# ML estimates for possibly hypothetical materials

| Formula | Symmetry | Functional | Result |
|---|---|---|---|
| CsLiPbF6 | P312 | ML-DFT-r2SCAN | electronic permittivity by r2SCAN 2.08 |
| CaScSn4N7 | P63mc, no. 186 | ML-DFT-HSE06 | electronic permittivity 6.09 |
| SrCuO2 | C2/c | ML-DFT-HSE06 | electronic permittivity 4.17 |
| K2Zn3S4 | Ibam, no. 72 | ML-r2SCAN and r2SCAN+rVV10 | electronic permittivity 4.26 |
| K4SnS4 | Pnma | ML-DFT-r2SCAN | electronic permittivity by r2SCAN 3.35 |
| Mg2CoTeO6 | C2/c, no. 15 | ML-DFT-HSE06 | electronic permittivity 3.37 |
| Sn2OIF | P21/m | ML-DFT-HSE06 | electronic permittivity 5.64 |
| KTl2Ga2IrF15 | P21/m, no. 11 | ML-DFT-r2SCAN | electronic permittivity 2.92 |
| ordered Y2Al0.25Ga0.75O4 | Pc, no. 7 | ML-DFT-HSE06 | electronic permittivity 4.26 |
| ScSnNbO6 | P42nm | ML-DFT-r2SCAN | electronic permittivity 4.83 |
| Ba2Sr3MgS6 | P212121, no. 19 | ML-r2SCAN and r2SCAN+rVV10 | electronic permittivity 4.53 |
| PaZn2Sb4ClO9 | C2/m | ML-DFT-r2SCAN | electronic permittivity 5.06 |
| ordered Mg0.25Cd0.25Zn0.5Te | I-42m, no. 121 | ML-DFT-r2SCAN | electronic permittivity by r2SCAN 6.91 |
| ordered K1.5Li0.5CN2 | R-3, no. 148 | ML-DFT-r2SCAN | electronic permittivity 2.61 |
| Li2MnSnTe4 | I-4, no. 82 | ML-HSE06, on the structure from r2SCAN | electronic permittivity 6.18 |
| BaPdO3 | Imma, no. 74 | ML-DFT-HSE06 | electronic permittivity 6.31 |